Surrogate-model predictions

Fm-3m Yb(111) on I4/mmm Sr2ZnN2(001) by estimated r²SCAN+rVV10 (remark: this method failed a lab check: work of separation) → work of separation per unit area 0.97 J m⁻²
film of BaMoO₃ (110) (Pm3̄m) on niobium iron antimonide (100) (F4̄3m) by estimated r²SCAN+rVV10 (remark: this method failed a lab check: work of separation) → work of separation per unit area 1.94 J m⁻²
Im-3m V(111) on P6/mmm BaAg5(0001) by estimated r²SCAN+rVV10 → work of separation per unit area 2.69 J m⁻²
film of hafnium (101̄1) (P6₃/mmc) on tantalum disulfide (0001) (P6₃/mmc) by estimated r²SCAN+rVV10 → work of separation per unit area 3.8 J m⁻²
rhenium (0001) deposited on N-terminated Ti₃AlN (111) by estimated r²SCAN+rVV10 (remark: this method has passed no lab check, and failed one on pairs that react) → interface separation energy 4.38 J m⁻²
film of Co₂MnSi (211) (Fm3̄m) on In₄Sn₃O₁₂ (001) (P1̄) by estimated r²SCAN+rVV10 (remark: this method failed a lab check: work of separation) → work of separation per unit area 2.26 J m⁻²
film of lead (111) (Fm3̄m) on potassium aurate (010) (Pmmm) by estimated r²SCAN+rVV10 (remark: this method failed a lab check: work of separation) → work of separation per unit area 0.21 J m⁻²
I41/amd YSi2(101) on Pnma SrCaSi(101) by estimated r²SCAN+rVV10 (remark: this method failed a lab check: work of separation) → work of separation per unit area 1.44 J m⁻²
film of zirconium trialuminide (101) (I4/mmm) on Ba₃Nb₂O₈ (011̄2) (R3̄m) by estimated r²SCAN+rVV10 (remark: this method failed a lab check: work of separation) → work of separation per unit area 1.04 J m⁻²
film of palladium silicide (101̄0) (P6̄2m) on TiRu (110) (Pm3̄m) by estimated r²SCAN+rVV10 → work of separation per unit area 4.07 J m⁻²
P63mc Ru7B3(10-10) on P-31m Li2ZrF6(10-10) by estimated r²SCAN+rVV10 (remark: this method failed a lab check: work of separation) → work of separation per unit area 0.56 J m⁻²
film of iridium (100) (Fm3̄m) on YPo (100) (Fm3̄m) by estimated r²SCAN+rVV10 → work of separation per unit area 3.35 J m⁻²
film of yttrium niobate (221̄) (C2/c) on gallium phosphide (111)B (F4̄3m) by estimated r²SCAN+rVV10 → work of separation per unit area 0.96 J m⁻²
Cmcm Pd3Te2(021) on Pnma Ir2Si(001) by estimated r²SCAN+rVV10 → work of separation per unit area 2.7 J m⁻²
film of Sr₃Sn₂O₇ (100) (Cmcm) on ruthenium diselenide (100) (Pa3̄) by estimated r²SCAN+rVV10 → work of separation per unit area 0.77 J m⁻²
Pm-3m TmAu(111) on P63/mmc Li3As(0001) by estimated r²SCAN+rVV10 (remark: this method failed a lab check: work of separation) → work of separation per unit area 1.2 J m⁻²